Machine-learning estimates, not calculations

Within ML-predicted HSE06, one Te atom in place of a host O atom next to Sc on the Al sublattice in α-Al2O3 (R-3c) is found to have a binding energy at E_F = mid-gap of 0.39 eV.
Within ML-HSE06, a complex of a single P atom replacing Cd and Cl at a site normally held by Te at nearest-neighbour separation in zinc-blende CdTe is found to have a reaction energy gain for Cl_Te(+1) + P_Cd(+1) → Cl_Te–P_Cd(+2) of 0.22 eV.
Within ML-HSE06, a Cu interstitial beside C at a Si site in 4H-SiC is found to have a binding energy associated with C_Si(0) + Cu_i(-1) → C_Si–Cu_i(-1) of 1.47 eV.
Within ML-estimated HSE06, a single Al atom replacing Zn next to one N atom in place of a host O atom in wurtzite ZnO is found to have a binding energy at E_F = mid-gap of 0.72 eV.
The C_O-Se_O complex in quartz-type GeO2 was studied in surrogate HSE06, where its binding energy (positive if they attract) (between neutral defects) equals 1 eV.
Within ML-HSE06, a Fe interstitial next to a Na atom at an interstitial site in cubic diamond (C) is found to have a charge-neutral pair binding energy of 2.53 eV.
The Sr-on-Hf substitution in the first coordination shell of the Be-on-Hf substitution in monoclinic HfO2 was studied in estimated HSE06, where its E_B (neutral) equals 2.13 eV.
Within surrogate HSE06, the Ca_Zr-Zr_O pair in monoclinic ZrO2 is found to have a binding energy at E_F = mid-gap of 2.44 eV.
The Nb_Ga-Y_Ga complex in wurtzite GaN was studied in estimated HSE06, where its energy lowering upon pairing, Nb_Ga(+2) + Y_Ga(0) → Nb_Ga–Y_Ga(+2) equals 0.23 eV.
Within estimated HSE06, the Ag_B substitutional defect next to an empty B lattice site in cubic BN is found to have a binding energy (positive if they attract) (between neutral defects) of 2.94 eV.
Within estimated HSE06, a vacant selenium site beside hafnium substituting for tungsten in bulk 2H-WSe2 is found to have a complex binding energy with E_F at the conduction band's bottom of 0.02 eV.
The Ag_Si-In_Si pair in diamond cubic Si (Fd-3m) was studied in ML-HSE06, where its binding energy (positive if they attract) (between neutral defects) equals 1.4 eV.
Within ML-estimated HSE06, substitutional Ca on the Si site and a single B atom replacing Si on neighbouring sites in α-quartz SiO2 (P3221) is found to have a binding energy of the complex formed via B_Si(0) + Ca_Si(+1) → B_Si–Ca_Si(+1) of 2.09 eV.
Al on Mg's site next to S on O's site in periclase (MgO) was studied in ML-estimated HSE06, where its binding energy associated with Al_Mg(+1) + S_O(0) → Al_Mg–S_O(+1) equals 0.26 eV.
A nearest-neighbor pair of P in place of one In atom and Al in place of one In atom in cubic InP (F-43m) was studied in ML-predicted HSE06, where its binding energy with pair and constituents neutral equals 0.11 eV.
The Y_Ga substitutional defect paired with the Al_Ga substitutional defect at nearest-neighbour distance in beta-Ga2O3 was studied in ML-predicted HSE06, where its binding energy with the Fermi level at mid-gap equals 0.04 eV.